Compound & Symmetry & Functional & Conduction-band effective mass [m_0] \\
\hline
TaOBr2Cl & C2 & ML-r2SCAN+rVV10 & 3.0 \\
H32Au2C17N2O17 & Cm & ML-r2SCAN+rVV10 & 5.1 \\